Surrogate-model predictions

formula  space group  system  method  result
bulk hexagonal BN  -  Ga_B-O_i pair  ML-predicted HSE06  binding energy, neutral complex from neutral partners 0.39 eV
alpha-quartz SiO2  -  Y on Si's site next to interstitial Li  estimated HSE06  binding energy (positive if they attract) (Fermi level at the valence band's top) -0.12 eV
polar orthorhombic HfO2  -  Na substituting for Hf next to Te on the O site  surrogate HSE06  binding energy of the +3 complex 4.64 eV
θ-Al2O3  -  Na_Al-Ni_i pair  ML-estimated HSE06  binding energy (positive if they attract) (between neutral defects) 6.23 eV
beta-Ga2O3  C2/m  one Se atom in place of a host O atom directly beside substitutional Na on the Ga site  ML-predicted HSE06  binding energy with pair and constituents neutral 2.54 eV
2H-MoS2  P63/mmc  one O atom in place of a host S atom adjacent to Cl substituting for S  ML-HSE06  binding energy evaluated at mid-gap 0.16 eV
C  Fd-3m  interstitial Be next to interstitial Mn  ML-predicted HSE06  binding energy of the pair in charge state +3 -0.95 eV
SiGe, ordered as zinc blende (the real alloy is random)  -  In-on-Si substitution next to a vacant Si site  estimated HSE06  binding energy (positive if they attract) (between neutral defects) 0.7 eV
β-Si3N4  P63/m  B on Si's site next to Zr on Si's site  ML-predicted HSE06  binding energy for E_F pinned at mid-gap 0.35 eV
rutile TiO2  P42/mnm  Al_Ti-Sr_Ti complex  surrogate HSE06  complex binding energy with E_F at the host's own trapped hole's level 0.66 eV
4H-SiC  -  boron atom occupying a carbon site next to an extra, interstitial beryllium atom  surrogate HSE06  pair binding energy for a Fermi level at the conduction band's bottom 0.4 eV
germanium  -  Bi on Ge's site next to Te on Ge's site  surrogate HSE06  binding energy (positive if they attract) (Bi_Ge(+1) + Te_Ge(+2) → Bi_Ge–Te_Ge(+3)) -0.69 eV
hexagonal La2O3  -  O on La's site next to interstitial Na  estimated HSE06  complex binding energy for total charge 0 0.95 eV
HfZrO4  Pc  complex of substitutional Ba on the Zr sublattice and S on the O site, an ordered alloy  estimated HSE06  binding energy of the pair in charge state -3 0.38 eV
wurtzite GaN  -  In occupying one Ga site directly beside one Na atom in place of a host Ga atom  estimated HSE06  pair binding energy for a Fermi level at mid-gap -0.06 eV
cubic Sc2O3  Ia-3  Lu on Sc's site next to Zr on Sc's site  ML-predicted HSE06  binding energy in the neutral charge state 0.08 eV
bixbyite In2O3  Ia-3  complex of Mn substituting for In and Ti substituting for In  ML-HSE06  pair binding energy for a Fermi level at mid-gap -0.05 eV
wurtzite BeO  -  first-neighbour pair formed by a single P atom replacing Be and the Cl_O substitutional defect  ML-HSE06  binding energy for E_F pinned at the valence band's top -2.01 eV
wurtzite AlN  -  Si_Al-W_Al complex  estimated HSE06  pair binding energy at total charge 0 0.75 eV
zinc-blende GaAs  -  P at a site normally held by Ga next to a single C atom replacing As  surrogate HSE06  defect-pair binding energy for C_As(-1) + P_Ga(+1) → C_As–P_Ga(0) 0.46 eV
silicon  -  arsenic on the silicon site next to germanium substituting for silicon  estimated HSE06  binding energy with pair and constituents neutral -0.01 eV
ceria (CeO2)  Fm-3m  nearest-neighbour configuration of Mg at a site normally held by Ce and one Na atom in an interstitial position  ML-predicted HSE06  binding energy, neutral complex from neutral partners 3.27 eV
wurtzite ZnO  -  As on O's site next to a vacancy of Zn  ML-HSE06  binding energy (positive if they attract) (between neutral defects) 3.83 eV
Si2N2O  Cmc21  Te-on-O substitution with a single Si vacancy as its nearest neighbour  ML-predicted HSE06  binding energy (positive if they attract) (Fermi level at the conduction band's bottom) 1.01 eV
crystalline InGaZnO4, with Ga and Zn ordered in rows  -  Y substituting for Ga beside a Sr atom occupying an In site  surrogate HSE06  binding energy (positive if they attract) (Fermi level at the conduction band's bottom) -0.01 eV
monoclinic ZrO2  P21/c  As on the O sublattice adjacent to substitutional Cl on the O site  estimated HSE06  binding energy (positive if they attract) (As_O(+7) + Cl_O(+1) → As_O–Cl_O(+8)) -0.4 eV
rutile SnO2  -  complex of a Ge_Sn substitution and magnesium in place of one tin atom  surrogate HSE06  fixed-charge binding energy for Ge_Sn(0) + Mg_Sn(0) → Ge_Sn–Mg_Sn(0) 0.45 eV
bixbyite Y2O3  -  substitutional Mg on the Y sublattice beside B replacing an Y atom  surrogate HSE06  charge-neutral pair binding energy 0.73 eV
hexagonal GeO2  -  complex of Na at an interstitial site and Y substituting for Ge at nearest-neighbour separation  estimated HSE06  complex binding energy with E_F at mid-gap 1.09 eV